{"formula": "Ta₅As₄–β-Ga₂O₃(100) interface", "xc": "ML-r2SCAN with HSE06 band edges", "remark": "this method failed a lab check", "n-SBH [eV]": 0.58}
{"formula": "La3Sn7 on Si(111), with segregated Sr", "xc": "ML-r2SCAN with HSE06 band edges", "remark": "this method failed a lab check", "n-SBH [eV]": 0.50}